Surrogate-model predictions

Calculations on tetragonal Ba3TiS5 (001) grown on orthorhombic SrHfO3 (101) with surrogate r2SCAN+rVV10 yield a work of separation per unit area of 1.1 J m-2.

Calculations on Fm-3m LaMg3(100) on Pm-3m LaSn3(100) with surrogate r2SCAN+rVV10 yield a work of separation per unit area of 2.04 J m-2.